Machine-learning estimates, not calculations

surrogate HSE06 hybrid DFT run on AlN (aluminum nitride), Br at the N position neighboring Ga at the N position (remark: shallow levels aren't counted) finished: (+/0) defect level below the bottom of the conduction band = 1.86 eV
ML-predicted HSE06 hybrid DFT run on Si (silicon), Fe interstitial neighboring the Mn interstitial (remark: shallow levels aren't counted) finished: (2+/+) defect level below the bottom of the conduction band = 0.8 eV